Machine-learning estimates, not calculations

Within ML-estimated r2SCAN+rVV10, cubic LaSb(100) deposited on hexagonal WSe2(0001) (remark: this method failed a lab check: work of separation) is found to have a work of separation of 0.37 J/m².
cubic ZnSe(111)A deposited on tetragonal Ga2Te5(100) was studied in ML-estimated r2SCAN+rVV10, where its work of separation equals 0.37 J/m².
P-3m1 ZrS2(0001) on P-6c2 BaTiSi3O9(0001) was studied in ML-estimated r2SCAN+rVV10, where its work of separation equals 0.59 J/m².
an In(101) coating on scheelite-structured PbWO4(001) was studied in ML-estimated r2SCAN+rVV10 (remark: this method failed a lab check: a work of adhesion's change between two substrates), where its work of separation equals 0.46 J/m².